Neural-network predictions for known or invented materials (not simulated directly):

- a-Si–Mg–Ti–O (29 at.% Si, 4.9 at.% Mg, 1 at.% Ti and 65 at.% O): an ML model of a learned potential density 2.3 g/cm³
- a-Te-Si-Se (37 at.% Si and 16 at.% Se, balance Te): an ML model of a learned potential density 3.9 g/cm³
- a-AlSiLaON (17.3 at.% Al, 14.1 at.% Si, 8.8 at.% La, 44.9 at.% O and 15 at.% N): an ML model of a learned potential density 3.8 g/cm³
- a-Te-Sb-As-Ge (33 at.% Sb, 14 at.% As and 12 at.% Ge, balance Te): an ML model of a learned potential density 5.8 g/cm³
- amorphous As54Si11Te35: an ML model of a learned potential density 4.8 g/cm³
- amorphous Al62Sb38 oxynitride with 20% N: an ML model of a learned potential density 4.1 g/cm³
- a-Te-Ga-Se-Sb (7 at.% Ga, 5 at.% Se and 3 at.% Sb, balance Te): an ML model of a learned potential density 5.7 g/cm³
- a-S-Sb-Ge-Ga (28 at.% Sb, 19 at.% Ge and 8 at.% Ga, balance S): an ML model of a learned potential density 4.2 g/cm³